Surrogate-model predictions.

Calculations on CrZr$_3$La$_2$H$_3$O$_9$ [P1] with ML-r2SCAN yield a bulk modulus of 152 GPa. With ML-r2SCAN, we obtain for La2CdIr3S4 [P-4m2] a bulk modulus of 126 GPa. Calculations on Sc8Sb2TeSeI8 [P2/m, no. 10] with ML-r²SCAN+rVV10 yield a shear modulus G of 15.8 GPa. With ML-r2SCAN, we obtain for NiAm$_2$O$_2$Se$_2$ [I4/mmm] a formation enthalpy of -2.07 eV atom⁻¹.